Machine-learning estimates, not calculations

Ge, substitutional Hf on the Ge sublattice diffusing with a Ge vacancy with charge 0, diamond-cubic; ML-HSE06; kinetic barrier to long-range diffusion: 1.89 eV
low quartz (SiO2), Be_Si substitutional defect directly beside a single Be atom replacing Si; ML-HSE06; binding energy of the neutral pair: 2.48 eV
zinc-blende ZnTe, Ge atom occupying a Zn site paired with an In_Zn substitution; ML-HSE06 (remark: shallow levels aren't counted); position of the +3/+1 level above the VBM: 0.53 eV
θ-Al2O3, first-neighbour pair formed by F on the O sublattice and Ge on the Al sublattice; ML-estimated HSE06; binding energy (positive if they attract) (F_O(+1) + Ge_Al(-1) → F_O–Ge_Al(0)): 1.8 eV
α-GaN, K_Ga-Li_Ga complex; ML-estimated HSE06; energy gain upon K_Ga(-2) + Li_Ga(-2) → K_Ga–Li_Ga(-4): -1.49 eV
hexagonal La2O3 in P-3m1, C_i-Na_i pair; ML-HSE06; binding energy (positive if they attract) (C_i(-2) + Na_i(-1) → C_i–Na_i(-3)): 0.37 eV
cuprite Cu2O, Si on Cu's site next to Si on Cu's site; estimated HSE06 (remark: shallow levels aren't counted); thermodynamic +1/0 level above the valence band: 0.99 eV
ZB AsGa, complex of a vanadium interstitial defect and silicon replacing arsenic; surrogate HSE; binding energy (positive if they attract) (Si_As(-1) + vanadium_i(+2) → Si_As–vanadium_i(+1)): 0.88 eV
4H-SiC in P63mc, In_Si substitution paired with an extra, interstitial Be atom; ML-predicted HSE06; binding energy when E_F lies at the valence band's top: 1.18 eV
Si-I, interstitial Li and the Na_i defect side by side; estimated HSE06 (remark: shallow levels aren't counted); ε(+2/0) above the valence band maximum: 0.98 eV
fluorite CaF2, single F interstitial and one Se atom in place of a host F atom side by side; ML-estimated HSE06; binding energy (Fermi level at the conduction band's bottom): 0.11 eV
zinc-blende AlAs in F-43m, nearest-neighbour configuration of an interstitial Fe atom and substitutional O on the As site; surrogate HSE06 (remark: shallow levels aren't counted); transition level above valence band (+2/+1): 0.28 eV
zinc-blende InP, complex of an As atom occupying an In site and Sn replacing an In atom; ML-predicted HSE06; complex binding energy with E_F at the valence band's top: -0.55 eV
monoclinic Ga2O3, indium replacing a gallium atom paired with strontium substituting for gallium; estimated HSE06; binding energy in the neutral charge state: 0 eV
ZnS in F-43m, Ga atom at an interstitial site in charge state -1, zinc-blende; surrogate r2SCAN; hopping barrier for long-range diffusion: 0.95 eV
zinc-blende GaSb, nearest-neighbor pair of a V_Ga vacancy and substitutional Lu on the Ga sublattice; ML-predicted HSE06 (remark: shallow levels aren't counted); 0/-1 thermodynamic level (from VBM): 0.05 eV
C in Fd-3m, migration of interstitial S, diamond-cubic, charge +2; ML-HSE06; rate-limiting migration barrier: 2.82 eV
wurtzite ZnO in P63mc, complex of iron on the zinc site and a V_O vacancy; ML-HSE06; complex binding energy, Fe_Zn(+1) + v_O(+2) → Fe_Zn–v_O(+3): -1.02 eV
monoclinic ZrO2, 1NN complex of a single Ni interstitial with P at a site normally held by O; ML-HSE06 (remark: shallow levels aren't counted); energy of the 0/-1 transition below the conduction band bottom: 1.77 eV
β-Si3N4, 1NN complex of a vacancy left by a missing N atom with Hf substituting for Si; ML-HSE06; binding energy (positive if they attract) (Hf_Si(-1) + v_N(-1) → Hf_Si–v_N(-2)): 2.43 eV
Sc2O3 in Ia-3, +2 state of vacancy-mediated C_O (V_O partner), bixbyite; ML-predicted r2SCAN; diffusion barrier: 1.82 eV
tetragonal SrTiO3 in I4/mcm, B on Sr's site next to Sn on Sr's site; ML-HSE06 (remark: shallow levels aren't counted); transition level above valence band (+4/+3): 0.25 eV
rutile TiO2, nearest-neighbor pair of a Mn atom at an interstitial site and a Sc_Ti substitution; surrogate HSE06; binding energy of the complex formed via Sc_Ti(-1) + Mn_i(+3) → Sc_Ti–Mn_i(+2): 0.36 eV
rutile SnO2 in P42/mnm, nearest-neighbour configuration of Mg substituting for Sn and C on the O sublattice; ML-estimated HSE06 (remark: shallow levels aren't counted); ε(+2/0) measured down from the conduction band edge: 0.34 eV